Estimated by a model fitted to DFT

We ran ML-estimated r2SCAN+rVV10 on I-4 Ni3P(100) on I4/mmm SrGa4(112) and found that its work of separation is 2.4 J/m².
We ran ML-estimated r2SCAN+rVV10 on K(111) (Im$\bar{3}$m) on top of WSi$_2$(110) (I4/mmm) and found that its work of separation is 1.25 J/m².
We ran ML-estimated r2SCAN+rVV10 on Pb$_3$O$_4$(100) (Pbam) on top of GeTe(110) (Fm$\bar{3}$m) and found that its work of separation is 0.52 J/m².
We ran ML-estimated r2SCAN+rVV10 on Sc$_2$C(0001) (P$\bar{3}$m1) on top of BaI$_2$(001) (Pnma) (remark: this method failed a lab check: work of separation) and found that its work of separation is 0.8 J/m².
We ran ML-estimated r2SCAN+rVV10 on R-3m PdCoO2(0001) on R-3m Ca2PI(0001) (remark: this method failed a lab check: work of separation) and found that its work of separation is 0.91 J/m².
When Na(110) on Ca-ended CaSnO3(010) (orthorhombic perovskite structure) is calculated with ML-estimated r2SCAN+rVV10 (remark: this method failed a lab check: a work of adhesion's change between two substrates), the work of separation is 0.68 J/m².
We ran ML-estimated r2SCAN+rVV10 on Be(0001) (P6$_3$/mmc) on top of TaNi$_2$(001) (I4/mmm) and found that its work of separation is 4.18 J/m².
When P63/mmc Be(0001) on Pnma ZrPtGe(001) is calculated with ML-estimated r2SCAN+rVV10, the work of separation is 3.25 J/m².
When MoO$_2$(100) (P2$_1$/c) on top of Tm$_2$O$_2$S(01$\bar{1}$1) (P$\bar{3}$m1) is calculated with ML-estimated r2SCAN+rVV10 (remark: this method failed a lab check: work of separation), the work of separation is 1.5 J/m².
When ScNi$_2$(100) (Fd$\bar{3}$m) on top of CaZn$_2$As$_2$(0001) (P$\bar{3}$m1) is calculated with ML-estimated r2SCAN+rVV10 (remark: this method failed a lab check: work of separation), the work of separation is 2.4 J/m².
When Pm-3m HoRh(111) on R-3m LiCoO2(0001) is calculated with ML-estimated r2SCAN+rVV10 (remark: this method failed a lab check: work of separation), the work of separation is 2.26 J/m².
When PrCd(100) (Pm$\bar{3}$m) on top of Ir(110) (Fm$\bar{3}$m) is calculated with ML-estimated r2SCAN+rVV10, the work of separation is 4.8 J/m².
When ScB$_2$(10$\bar{1}$1) (P6/mmm) on top of Ir(110) (Fm$\bar{3}$m) is calculated with ML-estimated r2SCAN+rVV10, the work of separation is 4.79 J/m².
When Pt(111) (Fm$\bar{3}$m) on top of BiTaO$_4$(010) (Pnna) is calculated with ML-estimated r2SCAN+rVV10 (remark: this method failed a lab check: work of separation), the work of separation is 0.77 J/m².
We ran ML-estimated r2SCAN+rVV10 on V$_6$Si$_5$(011) (Ibam) on top of Ta$_3$S$_2$(010) (Aem2) and found that its work of separation is 1.35 J/m².
When Ni$_3$S$_2$(01$\bar{1}$2) (R32) on top of YZn(110) (Pm$\bar{3}$m) is calculated with ML-estimated r2SCAN+rVV10, the work of separation is 2.82 J/m².
We ran ML-estimated r2SCAN+rVV10 on Ta$_2$Si(112) (I4/mcm) on top of Hf$_2$S(10$\bar{1}$2) (P6$_3$/mmc) and found that its work of separation is 3.84 J/m².
When Ni(100) (Fm$\bar{3}$m) on top of La$_2$BiO$_2$(103) (I4/mmm) is calculated with ML-estimated r2SCAN+rVV10, the work of separation is 1.95 J/m².
We ran ML-estimated r2SCAN+rVV10 on F-43m LiAlSi(110) on I4/mmm La2O2Te(103) and found that its work of separation is 0.86 J/m².
We ran ML-estimated r2SCAN+rVV10 on LaTe(100) (Fm$\bar{3}$m) on top of LuVO$_4$(110) (I4$_1$/amd) (remark: this method failed a lab check: work of separation) and found that its work of separation is 1.12 J/m².
When Pt$_3$Ge$_2$(001) (Pnma) on top of TiAl$_3$(101) (I4/mmm) is calculated with ML-estimated r2SCAN+rVV10, the work of separation is 2.88 J/m².
When KInTe$_2$(110) (I4/mcm) on top of Pb$_2$ZrTiO$_6$(100) (I4mm) [perovskite (110)] is calculated with ML-estimated r2SCAN+rVV10, the work of separation is 0.7 J/m².
We ran ML-estimated r2SCAN+rVV10 on TiGa$_3$(101) (I4/mmm) on top of TiSb$_2$(110) (I4/mcm) and found that its work of separation is 2.21 J/m².
We ran ML-estimated r2SCAN+rVV10 on Fm-3m RbI(100) on I-43d Th3P4(110) and found that its work of separation is 0.34 J/m².
When Ca$_4$Bi$_2$O(001) (I4/mmm) on top of MgTa$_2$O$_6$(100) (P4$_2$/mnm) is calculated with ML-estimated r2SCAN+rVV10, the work of separation is 0.97 J/m².
We ran ML-estimated r2SCAN+rVV10 on OsSi(100) (P2$_1$3) on top of AlN(10$\bar{1}$0) (P6$_3$mc) and found that its work of separation is 2.57 J/m².
When Pm-3m SrHg(100) on Pmc21 AlInN2(010) [wurtzite (10-10)] is calculated with ML-estimated r2SCAN+rVV10 (remark: this method failed a lab check: work of separation), the work of separation is 1.92 J/m².
We ran ML-estimated r2SCAN+rVV10 on TmNiSb(110) (F$\bar{4}$3m) on top of ScPdSb(110) (F$\bar{4}$3m) and found that its work of separation is 3.02 J/m².
When ZnO(10$\bar{1}$0) (P6$_3$mc) on top of TlF(100) (Pbcm) is calculated with ML-estimated r2SCAN+rVV10, the work of separation is 0.52 J/m².
When R-3c LaCuO3(11-20) on Pm-3m HfIr3(110) is calculated with ML-estimated r2SCAN+rVV10, the work of separation is 4.11 J/m².
When RuTe$_2$(110) (Pa$\bar{3}$) on top of CaSc$_2$O$_4$(001) (Pnma) is calculated with ML-estimated r2SCAN+rVV10, the work of separation is 0.75 J/m².
We ran ML-estimated r2SCAN+rVV10 on Ta$_2$N(0001) (P$\bar{3}$1m) on top of PbTe(110) (Fm$\bar{3}$m) (remark: this method failed a lab check: work of separation) and found that its work of separation is 2.04 J/m².